Machine-learning estimates, not calculations

LiI(100) [Fm3̄m]/FeSi(100) [P2₁3] junction; surrogate r2SCAN+rVV10; work of separation: 0.93 J/m²
Pd₂₀Te₇(011̄2) [R3̄]/NiSb(101̄1) [P6₃/mmc] junction; surrogate r2SCAN+rVV10; work of separation: 2.4 J/m²